Estimates, from a fitted model

ML-estimated band gap [electron volts]
Nb2Tl4O11 (P-1) = 2.44
ZnGaIn0.75Al0.25S4 (I-4) = 3.31
Si0.99Ge0.01S2 = 3.65
CuMg(CO3)2 = 3.19
La0.96Bi0.04Au3F12 = 3.32
lithium chromium oxide LiCr5O8 (C2/m, #12) = 2.70
Cu1.82Co0.1O0.99N0.09 = 2.18
Re3S4I (P-1) = 1.61
titanium thallium copper sulfide TiTl0.2Cu0.8S2 = 0.58
potassium bismuth oxide K2Bi8O13 = 2.83
cobalt iron telluride Co0.3Fe0.7Te1.88 = 0.07
CsInBP2HO9 = 5.20
barium palladium selenide Ba0.2Pd0.8Se = 0.70
K2Sn1.2Hg3Ge0.8S8 = 2.53
NiSeS3 = 1.08
dysprosium oxide Dy5O9 = 4.88
NaLa2SbO6 = 4.16
beryllium cadmium chloride Be2CdCl6 = 6.10
BRhO3 = 2.46
sodium dysprosium sulfide Na2Dy4S7 = 2.86
SnGe6.58Si0.42 = 0.52
Sr5NbNdB6S18 = 2.51
Cs5B19O31 = 7.31
Gd4Se3O4 (Amm2) = 1.81